At the ML-HSE06 level, a missing barium atom (v_Ba) in BaGeSe3 (C2/m) (remark: further charges may be stable) shows a transition level above valence band (+1/0) of 0.32 eV.
At the ML-HSE06 level, Zr on La's site in KLaTe2 (R-3m) (remark: further charges may be stable) shows a transition level above valence band (+1/0) of 1.64 eV.
At the ML-r²SCAN with HSE06 band edges level, interstitial hydrogen (H_i) in BaPt2S3 (P41212) (remark: further charges may be stable) shows a transition level above valence band (+1/0) of 1.37 eV.
According to ML-r²SCAN with HSE06 band edges, tungsten substituting for tantalum (W_Ta) in yttrium tantalate (C2/c) (remark: further charges may be stable) has a transition level above valence band (+1/0) of 3.88 eV.
According to ML-r²SCAN with HSE06 band edges, carbon substituting for oxygen (C_O) in Pr5Si2O8(SeO3)3F (P-1) (remark: further charges may be stable; 4f levels left out) has a transition level above valence band (+1/0) of 2.71 eV.
At the ML-r²SCAN with HSE06 band edges level, O on N's site in MgB9N (R-3m) (remark: further charges may be stable) shows a transition level above valence band (+1/0) of 2.37 eV.
At the ML-HSE06 level, interstitial Ge in SrGeIrO6 (P-31c) (remark: further charges may be stable) shows a transition level above valence band (+1/0) of 1.73 eV.
At the ML-HSE06 level, strontium substituting for cesium (Sr_Cs) in ordered Cs0.875Na0.125Pb (Pc) (remark: further charges may be stable) shows a transition level above valence band (+1/0) of 0.96 eV.
According to ML-HSE06, a missing hafnium atom (v_Hf) in hafnia (C2/m) (remark: further charges may be stable) has a transition level above valence band (+1/0) of 1.19 eV.
At the ML-HSE06 level, Te on Sb's site in Na2AuSb (Cmcm) (remark: further charges may be stable) shows a transition level above valence band (+1/0) of 0.68 eV.
According to ML-HSE06, titanium substituting for thallium (Ti_Tl) in NaTlO2 (R-3m) (remark: further charges may be stable) has a transition level above valence band (+1/0) of 1.90 eV.
According to ML-DD-RSH-CAM, C vacancy in NaH22C22Se2N3O7 (P-1) (remark: further charges may be stable) has a transition level above valence band (+1/0) of 0.77 eV.
According to ML-r²SCAN+rVV10 with HSE06 band edges, sulfur on the boron site (S_B) in Rb4B9S9 (P-1) (remark: further charges may be stable) has a transition level above valence band (+1/0) of 1.23 eV.
According to ML-r²SCAN with HSE06 band edges, carbon substituting for oxygen (C_O) in barium magnesium disilicate (C2/c) (remark: further charges may be stable) has a transition level above valence band (+1/0) of 2.44 eV.
At the ML-HSE06 level, nickel substituting for silver (Ni_Ag) in BaSrAg2Te2F2 (P4mm) (remark: further charges may be stable) shows a transition level above valence band (+1/0) of 0.66 eV.
At the ML-HSE06 level, aluminum substituting for germanium (Al_Ge) in germanium telluride (R3m) (remark: further charges may be stable) shows a transition level above valence band (+1/0) of 0.29 eV.
According to ML-r²SCAN with HSE06 band edges, molybdenum substituting for vanadium (Mo_V) in palmierite-type barium orthovanadate (remark: further charges may be stable) has a transition level above valence band (+1/0) of 4.39 eV.
At the ML-r²SCAN with HSE06 band edges level, aluminum substituting for zinc (Al_Zn) in ordered ZnSe0.2S0.8 (I-4m2) (remark: further charges may be stable) shows a transition level above valence band (+1/0) of 3.04 eV.
At the ML-r²SCAN with HSE06 band edges level, fluorine substituting for sulfur (F_S) in germanium disulfide (I-42d) (remark: further charges may be stable) shows a transition level above valence band (+1/0) of 1.79 eV.
At the ML-DD-RSH-CAM level, a missing gold atom (v_Au) in K2Ta3Au2Cl14 (Ccc2) (remark: further charges may be stable) shows a transition level above valence band (+1/0) of 0.46 eV.
At the ML-DD-RSH-CAM level, As on Cu's site in CuCdSi3As5 (C2221) (remark: further charges may be stable) shows a transition level above valence band (+1/0) of 0.72 eV.
According to ML-r²SCAN+rVV10 with HSE06 band edges, interstitial hydrogen (H_i) in Hg2GeO4 (Fddd) (remark: further charges may be stable) has a transition level above valence band (+1/0) of 2.29 eV.
According to ML-HSE06, a missing bromine atom (v_Br) in Ba2(BO3)Br (P-4) (remark: further charges may be stable) has a transition level above valence band (+1/0) of 4.14 eV.
At the ML-r²SCAN with HSE06 band edges level, lanthanum substituting for strontium (La_Sr) in Sr2GaNbO6 (I4/m) (remark: further charges may be stable) shows a transition level above valence band (+1/0) of 4.29 eV.
At the ML-r²SCAN+rVV10 with HSE06 band edges level, W on La's site in SrLa9Bi3O22 (I-42d) (remark: further charges may be stable) shows a transition level above valence band (+1/0) of 2.67 eV.
According to ML-HSE06, zirconium substituting for scandium (Zr_Sc) in scandium disilicate (Fd-3m) (remark: further charges may be stable) has a transition level above valence band (+1/0) of 4.68 eV.
At the ML-HSE06 level, Sm substituting for Ag in Ag₆GeO₄(SO₄) (I4₁/amd) (remark: further charges may be stable; 4f levels left out) shows a transition level above valence band (+1/0) of 0.78 eV.
According to ML-r²SCAN with HSE06 band edges, F on O's site in GaNbO4 (C2/m) (remark: further charges may be stable) has a transition level above valence band (+1/0) of 4.06 eV.
According to ML-HSE06, Sr on S's site in InS (R3m) (remark: further charges may be stable) has a transition level above valence band (+1/0) of 1.14 eV.
At the ML-HSE06 level, iodine substituting for tellurium (I_Te) in molybdenum ditelluride (P-6m2) (remark: further charges may be stable) shows a transition level above valence band (+1/0) of 1.02 eV.
At the ML-r²SCAN with HSE06 band edges level, a missing oxygen atom (v_O) in hafnium germanate (I41/amd) (remark: further charges may be stable) shows a transition level above valence band (+1/0) of 2.33 eV.
According to ML-r²SCAN+rVV10 with HSE06 band edges, zirconium substituting for holmium (Zr_Ho) in CsHoZnTe3 (Cmcm) (remark: further charges may be stable; 4f levels left out) has a transition level above valence band (+1/0) of 1.15 eV.